formula	functional	remark	interfacial work of separation [J m⁻²]
bilayer Zn3Si2O5(OH)4 (space group 185)	ML-r²SCAN+rVV10	this method failed a lab check	0.349
NbNi2TeSe bilayer	ML-r²SCAN+rVV10	this method failed a lab check	0.375
InO(OH) bilayer	ML-r²SCAN+rVV10	this method failed a lab check	0.686
ZrPCl bilayer	ML-r²SCAN+rVV10	this method failed a lab check	0.245
GeAsSe bilayer	ML-r²SCAN+rVV10	this method failed a lab check	0.272
Ga2CCl2 bilayer	ML-r²SCAN+rVV10	this method failed a lab check	0.222
LuOBr bilayer	ML-r²SCAN+rVV10	this method failed a lab check	0.272
ZrGeTe4 bilayer	ML-r²SCAN+rVV10	this method failed a lab check	0.347
bilayer YCBr	ML-r²SCAN+rVV10	this method failed a lab check	0.226
bilayer SeP	ML-r²SCAN+rVV10	this method failed a lab check	0.264
Zn3In2S6 bilayer	ML-r²SCAN+rVV10	this method failed a lab check	0.501
bilayer Pt2TlS3	ML-r²SCAN+rVV10	this method failed a lab check	0.486